- NiSnVF₆ (P1, #1): ML-HSE06 electronic contribution to the dielectric constant 2.77
- Ta₀.₆Si₀.₄O₂.₃/SiGe₃: ML-r²SCAN with hybrid band edges (remark: a learned potential made the glass; this method failed a lab check) electron tunneling barrier 1.55 eV
- C₂₆H₂₀N₂O₂S₄ (P1̄, #2): ML-HSE06 electronic contribution to the dielectric constant 3.50
- columbium, dilute Cu solute: ML-r²SCAN E_sol relative to the pure solute element 0.46 eV
- interface of ZnCdSe (Zn fraction 0.375) with InAlP (In fraction 0.375) on In₀.₆₂₅Ga₀.₃₇₅As(001): ML-HSE06 + SOC (remark: this method failed a lab check) E_c(In₀.₃₇₅Al₀.₆₂₅P) - E_c(Zn₀.₃₇₅Cd₀.₆₂₅Se) 0.44 eV
- Ti₄MnPt₃ (110) (P4/mmm, #123): ML-r²SCAN work function φ 4.19 eV
- Ca3Pd15Bi2 (P63/mmc): ML-BEEF-vdW estimated E_g 0.00 eV
- Hf2Sc2CrC5 (P63/mmc): ML-r²SCAN rigidity modulus 146 GPa
- YRe₄Si₂ (110) (I4₁md, #109): ML-r²SCAN work function φ 3.85 eV
- film of trigonal CaMg₂Bi₂ (101̄1) on hexagonal GaN (112̄0): ML-r²SCAN+rVV10 with HSE06 band edges E_v(CaMg₂Bi₂) - E_v(GaN) 2.48 eV
- YNi₂Ga₃ (P6/mmm, #191): ML-r²SCAN formation enthalpy -0.60 eV atom⁻¹
- YPtZn (210) (Pnma, #62): ML-r²SCAN specific surface energy 1.20 J/m2
- interface of ZnCdSe (Zn fraction 0.375) with In₀.₁₂₅Ga₀.₈₇₅As₀.₁₂₅P₀.₈₇₅ on GaAs(001): ML-HSE06 + SOC (remark: this method failed a lab check) E_v(Zn₀.₃₇₅Cd₀.₆₂₅Se) - E_v(In₀.₁₂₅Ga₀.₈₇₅As₀.₁₂₅P₀.₈₇₅) -0.38 eV
- Sc₃TaZn₈ (P1, #1): ML-r²SCAN rigidity modulus 60 GPa
- Ca₈RhBi₂ (C2/m, #12): ML-r²SCAN formation enthalpy -0.55 eV atom⁻¹
- Sr₄Hf₃SnO₁₂ (P1̄, #2), strontium-site praseodymium (Pr_Sr), at the chemical potential limit most favorable to the defect: ML-r²SCAN with HSE06 band edges (remark: further charges may be stable) E_form (E_F at midgap) -0.31 eV